Formula  Symmetry  Case  Functional  Remark  Result
Hf7O32SiSn8  Fmmm, no. 69  temp. 300 K  ML-r2SCAN  -  isotopically pure κph 12.8 W/mK
Ga6Mn6Zr  Imm2, no. 44  -  ML-r2SCAN  -  formation enthalpy -0.26 eV per atom
In0.5Al0.5As0.625Sb0.375/In0.0625Al0.5625Ga0.375As0.5Sb0.5 on InP(001)  -  -  ML-HSE06 + SOC  this method failed a lab check  conduction-band edge of In0.0625Al0.5625Ga0.375As0.5Sb0.5 above that of In0.5Al0.5As0.625Sb0.375 0.33 eV
GaMoO6Sn  P42nm, no. 102  temp. 300 K  ML-r2SCAN+U  -  isotopically pure κph 14.1 W/mK